# Values estimated by a neural network for materials that may not exist

When La3B5O12 [Pnma] is calculated with ML-r²SCAN, averaged at 300 K, over all directions, the mean hole mass is 6.0 mₑ.
When rhombohedral SrPdO₃ [R3c, #161] is calculated with ML-r²SCAN, the hole mass is 2.09 m_e.
When monoclinic Bi₂ZnSnO₆ [P2₁/c, #14] is calculated with ML-r²SCAN, the hole mass is 2.28 m_e.
When Ca2CdCl6 [C2/m] is calculated with ML-r²SCAN+rVV10, the hole mass is 2.36 m_e.
When monoclinic Cs₂K₈As₆Pd₃Au₄ [P2₁, #4] is calculated with ML-r²SCAN, the hole mass is 2.78 m_e.
We ran ML-r²SCAN+U on rhombohedral K₂CrTc₃O₈ [R3m, #160] and found that its hole mass is 2.19 m_e.
When triclinic Ca₆SbPF₁₆ [P1, #1] is calculated with ML-r²SCAN+rVV10, the hole mass is 15.8 m_e.
We ran ML-r²SCAN+rVV10 on Rb6Mg2SiMo3S13 [P1] and found that its hole mass is 9.6 m_e.
We ran ML-r²SCAN+rVV10 on Na5InBr6 [C2/m] and found that its hole mass is 2.29 m_e.
We ran ML-r²SCAN on tetragonal Li₃CuO₃ [P4₂/mnm, #136] and found that its hole mass is 4.4 m_e.
When triclinic Rb₄SnGeTe₆ [P1, #1] is calculated with ML-r²SCAN+rVV10, the hole mass is 2.29 m_e.
We ran ML-r²SCAN+rVV10 on Cs4AgI3 [Cmmm] and found that its hole mass is 4.7 m_e.